However they are worded, all statements below give machine-learned estimates of the named method's results, not calculations or measurements. Some random noise has been added.

Going by estimated HSE06, the binding energy (positive if they attract) (between neutral defects) for the Co–N complex (Co_i–N_C) in cubic diamond (carbon) should be about 4.6 eV.
We consider Ir (111)/B-terminated VB2 (0001) with 13.0 sulfur atoms per square nanometre between film and substrate (remark: this method has passed no lab check, and failed one on pairs that react), for which the estimated r2SCAN+rVV10 impurity-modified work of separation is 1.3 J/m^2.
For a single chlorine interstitial where FeCo2Si meets Si (110) (remark: an idealized interface), estimated r²SCAN gives the interfacial segregation energy as -4.13 eV.
At the estimated r²SCAN level, the dopant segregation energy (best interface site relative to the semiconductor interior, negative if the interface is preferred) for an interstitial tantalum atom at the plane of contact between Ti2Pd (relaxed from COD 1522585) and Si (110) (remark: an idealized interface) is -3.20 eV.
Estimated interfacial segregation energy (energy at the preferred interface site, taking the semiconductor interior as zero) for cobalt at an interstitial site sitting between the TiSb (relaxed from COD 1531830) film and the Si (001) surface (remark: an idealized interface) (estimated r²SCAN): about -2.31 eV.
Estimated trapping energy (energy released when the neutral cluster binds one more neutral interstitial) for the defect in germanium made by adding one iron atom in an interstitial position to the InV complex (estimated HSE06): 2.4 eV.
The estimated HSE06 value of the binding energy for neutral defects (positive means attraction) for the Mn–Ru complex (Mn_Ge–Ru_Ge) in diamond-cubic germanium is about 1.06 eV.
For a defect pair of a barium-on-silicon substitution and a gold-on-germanium substitution in zinc-blende Si0.5Ge0.5 (No. 216, an ordered alloy), we find the estimated HSE06 E_b for neutral pair from neutral constituents (isolated defects minus complex) to be 1.0 eV.
The binding energy (positive if they attract) (between neutral defects) that estimated HSE06 assigns to an interstitial Na atom complexed with an interstitial Ag atom in 2H-WSe2 is 1.04 eV.
The value we adopt for the estimated r²SCAN best-site segregation energy (interface minus semiconductor interior) of interstitial sodium at the amorphous HfTiO4/Si (001) interface (remark: an idealized interface; a learned potential made the glass) is about -3.37 eV.
Entry for the Pt (001)/Li-terminated LiAlO2 (101) junction incorporating nitrogen impurities at 2.4e14 cm⁻² (remark: this method failed a lab check: a work of adhesion's change between two substrates): estimated r2SCAN+rVV10 relaxed film-substrate work of separation = 1.2 J/m^2.
Using estimated r²SCAN, we find that the impurity-modified work of separation for RuO2 (100) covered first with 0.55 ML of hydrogen and then with Pd (001) (remark: not checked against measurements) is about 1.1 J/m^2.
The entry for Al on Ti's site next to Cl on O's site in anatase TiO2 (I41/amd) records the estimated HSE06 binding energy (positive if they attract) (between neutral defects) as 3.4 eV.
With exchange and correlation described by estimated r²SCAN, the segregation energy (minimum dopant energy over interface sites minus its energy within the semiconductor) for a single zinc interstitial at the plane of contact between Tl and Ge (111) (remark: an idealized interface) is -1.9 eV.
For the tin-on-Si substitution at the interface between ScSb and Si (001) (remark: an idealized interface), the estimated r²SCAN bulk-to-interface transfer energy (dopant energy at the best interface site minus that in the semiconductor) is -0.8 eV.
The table lists the estimated r2SCAN+rVV10 relaxed separation work (lower of the values for leaving the impurity on the film or on the substrate) for an overlayer of Ag (111) on Ti-terminated Ti5Si3 (10-11) with chlorine at 11.5 atoms per nm² at the buried interface (remark: this method has passed no lab check, and failed one on pairs that react) as 0.5 J/m^2.
